Estimates, from a fitted model

For each compound: ML-estimated high-frequency dielectric constant; ML-estimated melting point [kelvin]; ML-estimated volume per atom [Å³]; ML-estimated band gap energy [electron-volts]
NiPbBr6 is 6.2 567 29 1.28
Hf0.6Y0.4S1.9 is 6.5 1736 23 1.85
Eu2TeCF7 is 2.7 888 16.4 3.16
SbP is 24 916 24 0.82
IrI4 (Fdd2) is 7.2 682 35 1.19
iridium selenide (Ir2Se3) is 17 1604 18.2 0.88
zirconium aluminum oxide (Zr0.71Al0.29O1.9091) is 4.3 2359 11.0 5.50
Ba3B7ClS13 is 4.4 1192 21 3.57
SrScGe4N7 is 5.3 1902 12.5 3.40
Cu2SiO4 is 3.9 1477 10.6 2.60
Mn2Te2P2O11 is 3.4 1106 13.2 3.81
LuRuO3 is 7.0 1946 11.2 0.61
Cl7K3Sn is 2.6 706 28 3.98
Cd2Si3S3 is 9 1164 22 1.64
Cu2.88Ag0.12NO0.396 is 9 1200 12.6 1.54
zinc rhenium telluride (ZnRe2Te8) is 15 1054 29 0.18
Cs2W7Se22 is 8.0 1000 27 1.20
Eu0.95Sr0.05Te is 6.6 1891 36 2.10
B2Se3 is 5.7 762 22 2.29
BaCu0.8Li1.2SnS4 is 5.2 1170 23 2.27
Ge0.95Se0.96O0.04 is 13 827 23 1.21
RbMg2Cl5 is 2.6 818 26 7.31
thulium copper oxide (Tm2CuO4) is 5.6 2033 12.0 1.72
cadmium chloride (CdCl) is 4.2 684 26 3.54